Machine-learning estimates, not calculations

pyroxene-type BiGaO3(100) on tetragonal LiOH(001) was studied in ML-estimated r2SCAN+rVV10, where its work of separation (WoS) equals 0.49 J/m2. Fm-3m Ir(110) on P63mc CuI(10-10) was studied in ML-estimated r2SCAN+rVV10 (remark: this method failed a lab check: work of separation), where its work of separation (WoS) equals 2.26 J/m2. Within ML-estimated r2SCAN+rVV10, fcc Cu(100) on hexagonal ZnS(0001)A (remark: this method failed a lab check: work of separation) is found to have a work of separation (WoS) of 1.54 J/m2. Within ML-estimated r2SCAN+rVV10, cubic TbHg(111) on rhombohedral MnTiO3(0001) (remark: this method failed a lab check: work of separation) is found to have a work of separation (WoS) of 2.73 J/m2. body-centered cubic V(110) on A15 Nb3Au(110) was studied in ML-estimated r2SCAN+rVV10, where its work of separation (WoS) equals 4.63 J/m2. Within ML-estimated r2SCAN+rVV10, D03-ordered Fe3Al(110) on tetragonal CoPt(101) is found to have a work of separation (WoS) of 4.5 J/m2. hexagonal PdTe(10-11) on hexagonal GaS(0001) was studied in ML-estimated r2SCAN+rVV10 (remark: this method failed a lab check: work of separation), where its work of separation (WoS) equals 0.31 J/m2. cubic LaSe(100) on tetragonal KGa3(112) was studied in ML-estimated r2SCAN+rVV10 (remark: this method failed a lab check: work of separation), where its work of separation (WoS) equals 1.14 J/m2. Within ML-estimated r2SCAN+rVV10, hexagonal NbAu2(11-20) on cubic C(100) (remark: this method failed a lab check: work of separation) is found to have a work of separation (WoS) of 3.29 J/m2. Within ML-estimated r2SCAN+rVV10, tetragonal Mn3Ga(001) on A15 Cr3Si(110) is found to have a work of separation (WoS) of 4.75 J/m2. rhombohedral Al2O3(0001) on tetragonal BaS3(100) was studied in ML-estimated r2SCAN+rVV10, where its work of separation (WoS) equals 1.02 J/m2. marcasite-type NiSb2(010) on orthorhombic ZrPtGe(101) was studied in ML-estimated r2SCAN+rVV10, where its work of separation (WoS) equals 2.44 J/m2. tetragonal FePd(101) on tetragonal Pr2O2Te(103) was studied in ML-estimated r2SCAN+rVV10 (remark: this method failed a lab check: work of separation), where its work of separation (WoS) equals 1.48 J/m2. Within ML-estimated r2SCAN+rVV10, hexagonal Hf5Ge3(10-10) on cubic ZnAl2O4(110) (remark: this method failed a lab check: work of separation) is found to have a work of separation (WoS) of 2.55 J/m2. Within ML-estimated r2SCAN+rVV10, hexagonal LaGa2(0001) on trigonal SrGeTeO6(11-22) (remark: this method failed a lab check: work of separation) is found to have a work of separation (WoS) of 3.96 J/m2. Fe2P-type Pd2Si(0001) on bct In(001) was studied in ML-estimated r2SCAN+rVV10, where its work of separation (WoS) equals 2.2 J/m2. Within ML-estimated r2SCAN+rVV10, cubic SrHg(110) on matlockite-type NdOCl(001) (remark: this method failed a lab check: work of separation) is found to have a work of separation (WoS) of 0.51 J/m2. Within ML-estimated r2SCAN+rVV10, TiAl3-type NbGa3(001) on hexagonal VB2(10-12) is found to have a work of separation (WoS) of 3.59 J/m2. Within ML-estimated r2SCAN+rVV10, B2 ThTe(100) on orthorhombic SrCaSi(001) (remark: this method failed a lab check: work of separation) is found to have a work of separation (WoS) of 1.47 J/m2. Within ML-estimated r2SCAN+rVV10, orthorhombic OsP2(101) on monoclinic Ba2ZnO3(001) is found to have a work of separation (WoS) of 1.38 J/m2. F-43m InAs(110) on R-3m RbSmSe2(10-14) was studied in ML-estimated r2SCAN+rVV10, where its work of separation (WoS) equals 0.42 J/m2. Within ML-estimated r2SCAN+rVV10, hexagonal close-packed Lu(0001) on cubic CsPbCl3(100) (remark: this method failed a lab check: work of separation) is found to have a work of separation (WoS) of 2.43 J/m2. the YAlO3(100) (orthorhombic perovskite structure)/Pd(111) interface was studied in ML-estimated r2SCAN+rVV10 (remark: this method failed a lab check: a work of adhesion's change between two substrates), where its interfacial cleavage energy equals 1.42 J/m2. pyrite-type PdAs2(100) on orthorhombic Cr3C2(001) was studied in ML-estimated r2SCAN+rVV10, where its work of separation (WoS) equals 3.03 J/m2.